crystal, symmetry, method, reflectivity (633 nm) [%]
InAu2BaTe4, "I222, #23", ML-r2SCAN+rVV10, 31.3
Ca3TiN, Pm-3m, ML-r2SCAN, 40.4
RuMn4Ti5, "P4/mmm, #123", ML-r2SCAN, 49.4
Rh8MoGa4Zn3, "P-6c2, #188", ML-r2SCAN, 55.3
W9Pt3NiNb3, "P3m1, #156", ML-r2SCAN, 60.1
CrSi3, "Fmmm, #69", ML-r2SCAN, 48.5
AuCuTa, "P4/nmm, #129", ML-r2SCAN, 59.9
Sc3GaNi, Pm-3m, ML-r2SCAN, 49.9
Ir5ZnPd4, P4/mmm, ML-r2SCAN, 76.4
AuY3Zn4Ba2, "P-4m2, #115", ML-r2SCAN, 55.0
GaAu6Sr, "P4/mmm, #123", ML-r2SCAN, 71.6
Pb3CdMn5, "P6_3/mcm, #193", ML-r2SCAN, 56.0